Machine-learning estimates, not calculations

beta-Ga2O3 (C2/m), Re occupying one Ga site immediately neighbouring Ti on the Ga sublattice
functional: ML-predicted HSE06
remark: shallow levels aren't counted
position of the +1/0 level above the VBM: 3.68 eV

zinc-blende SiGe (F-43m), substitutional Sb on the Ge site next to the K interstitial, an ordered alloy
functional: surrogate HSE06
remark: shallow levels aren't counted
E(+2/0) − E_VBM: 0.93 eV

Hf0.5Zr0.5O2 in hafnia's polar orthorhombic form, with Hf and Zr in alternate (001) planes, nearest-neighbour pair of W occupying one Hf site and one Ca atom in place of a host Zr atom
functional: ML-estimated HSE06
remark: shallow levels aren't counted
ε(-3/-4) above the valence band maximum: 5.25 eV

zircon, ZrSiO4, Be on Si's site next to P on Zr's site
functional: ML-HSE06
remark: shallow levels aren't counted
thermodynamic charge transition level (-1/-3) from the valence band: 5.28 eV